Estimated by a model fitted to DFT

Within estimated HSE, a nearest-neighbor P_Hf–Nb_Hf pair in ferroelectric orthorhombic hafnium oxide is found to have a pair binding energy (energy cost of separating the pair) for (Nb_Hf-P_Hf)[−5] from Nb_Hf[−2] + P_Hf[−3] of -0.1 eV.